Approximate values: calculated results with some random noise added.

For reference, the approximate r2SCAN meta-GGA lowest energy found relative to the nearest pair (charge 0, 3.89 Å apart) for the carbon–hafnium complex (C_Si–Hf_Si) in β-Si3N4 is 0.96 eV.
Within approximate r2SCAN meta-GGA, the lowest energy found relative to the nearest pair (charge -1, 3.74 Å apart) for Cd on Ga's site next to P on N's site in wurtzite GaN (P63mc) (remark: Cd_Ga–P_N can rearrange into a lower defect) comes to about -0.35 eV.
Checked the approximate r2SCAN meta-GGA lowest energy found relative to the nearest pair (charge 0, 4.1 Å apart) for the nitrogen–silicon complex (N_O–Si_Al) in theta-Al2O3 (C2/m) and got 0.76 eV.
As for the fluorine–strontium complex (F_O–Sr_Hf) in baddeleyite-type HfO2, the lowest energy found relative to the nearest pair (charge -1, 4.87 Å apart) with approximate r2SCAN meta-GGA comes out at about 0.74 eV.
Approximate r2SCAN meta-GGA predicts the lowest energy found relative to the nearest pair (charge +2, 4.2 Å apart) for the fluorine–hafnium complex (F_O–Hf_Al) in theta-Al2O3 (C2/m) to be -0.4 eV.
For the lowest energy found relative to the nearest pair (charge +2, 4.01 Å apart) of Bi on Ge's site next to P on Ge's site in diamond-cubic Ge (Fd-3m), approximate r2SCAN meta-GGA yields 0.0 eV.
Going by approximate r2SCAN meta-GGA, the lowest energy found relative to the nearest pair (charge -1, 4.54 Å apart) for the beryllium–phosphorus complex (Be_Ga–P_N) in GaN (remark: Be_Ga–P_N can rearrange into a lower defect) should be about 0.7 eV.
Next is Ge on Ga's site next to Ge on Ga's site in wurtzite GaN (P63mc), where approximate r2SCAN meta-GGA puts the lowest energy found relative to the nearest pair (charge +2, 4.5 Å apart) at about -0.3 eV.
Modelling the carbon–carbon complex (C_As–C_As) in cubic BAs (F-43m) with approximate r2SCAN meta-GGA, one finds that the lowest energy found relative to the nearest pair (charge -2, 4.78 Å apart) is -0.50 eV.
The approximate r2SCAN meta-GGA number for the lowest energy found relative to the nearest pair (charge 0, 4.54 Å apart) of the lutetium–tantalum complex (Lu_Hf–Ta_Hf) in m-HfO2 is -0.1 eV.
We report the approximate r2SCAN meta-GGA lowest energy found relative to the nearest pair (charge +1, 4.91 Å apart) for the aluminum–tin complex (Al_Ga–Sn_In) in InGaZnO4 (P2/m, chemically ordered alloy) as 0.23 eV.
